All values below are estimates from a machine-learned model of what the named method would give, not calculations or measurements. Some random noise has been added.

Using surrogate DFT-r2SCAN, we find that the interfacial segregation energy for Ga at a site normally held by Si where Cu meets Si (111) (remark: an idealized interface) is -1.1 eV.
For a system consisting of Se on the Ge sublattice at an interface site in the TaPd2 (relaxed from COD 1523675)/Ge (110) stack (remark: an idealized interface), the surrogate DFT-r2SCAN interfacial segregation energy (energy at the preferred interface site, taking the semiconductor interior as zero) is -2.17 eV.
What does surrogate DFT-r2SCAN give for the segregation energy per atom (most stable interface position minus a position inside the semiconductor) of the Pt_i defect at the interface that Si (111) forms with PtGe (MnP type) (remark: an idealized interface)? -1.39 eV.
Entry for substitutional Al on the Si site at an interface site in the CoSi2/Si (110) stack (remark: an idealized interface): surrogate DFT-r2SCAN dopant segregation energy (best interface site relative to the semiconductor interior, negative if the interface is preferred) = -1.6 eV.
The surrogate DFT-r2SCAN minimum segregation energy (interface minus semiconductor interior, at the most favourable site) for Cd on Si (110) with one Mn atom in an interstitial position at the interface (remark: an idealized interface) is about -0.68 eV.
For one Li atom in an interstitial position at the interface that Si (111) forms with RhGa (remark: an idealized interface), the surrogate DFT-r2SCAN segregation energy (final minus initial energy as the dopant leaves the semiconductor interior for the best interface site) is -1.6 eV.
Surrogate DFT-r2SCAN | the W_i defect at the plane of contact between TiIr and Si (110) (remark: an idealized interface) | dopant segregation energy | -2.6 eV
The surrogate DFT-r2SCAN data give the bulk-to-interface transfer energy (dopant energy at the best interface site minus that in the semiconductor) for the Pd interstitial placed at the NiGe-on-SiGe (110) interface (remark: an idealized interface) as about -1.65 eV.
If surrogate DFT-r2SCAN is used for Sb on the Si sublattice at the interface of Si (001) with an overlayer of alpha-FeSi2 (remark: an idealized interface), the resulting interfacial dopant segregation energy is -0.29 eV.
For the segregation energy (minimum dopant energy over interface sites minus its energy within the semiconductor) for an extra S atom between lattice sites at the CoSi/Ge (001) interface (remark: an idealized interface), the surrogate DFT-r2SCAN value is -3.1 eV.
For reference, the surrogate DFT-r2SCAN interface segregation energy for a substitutional Te atom at the VGe2/Ge (110) interface (remark: an idealized interface) is -2.4 eV.
For the Mn interstitial at the interface that Si (111) forms with CuGa2 (remark: an idealized interface), we find the surrogate DFT-r2SCAN segregation energy per atom (most stable interface position minus a position inside the semiconductor) to be -1.2 eV.
With surrogate DFT-r2SCAN, the dopant segregation energy (best interface site relative to the semiconductor interior, negative if the interface is preferred) for RhBi (relaxed from COD 9008914) on Si (001) with a single Na interstitial at the interface (remark: an idealized interface) is about -2.5 eV.
The predicted segregation energy (energy change on moving the dopant from inside the semiconductor to its most stable interface site) for S at an interstitial site at an interface site in the Mo8P5/Ge (001) stack (remark: an idealized interface), using surrogate DFT-r2SCAN, is about -3.42 eV.
